Neural-network predictions for known or invented materials (not simulated directly)

When orthorhombic Al₃Ba₄Ge in Pmm2 is calculated with ML-r2SCAN, the predicted VBM–CBM gap is 0.0 eV.